Estimates, from a fitted model

At room temperature the ML-estimated energy gap of Ba₀.₅₄Sr₀.₄₆Si₂ is approximately 0.91 eV.

At room temperature the ML-estimated lattice constant a of N5Ni (Fd-3m) is approximately 8.37 Angstrom.

At room temperature the ML-estimated average atomic volume of CaBH6Ag4O2Cl5 is approximately 15.6 Å³.

At room temperature the ML-estimated lattice constant a of Rb6Ti4Fe2SO16 (Fd-3m) is approximately 9.12 Angstrom.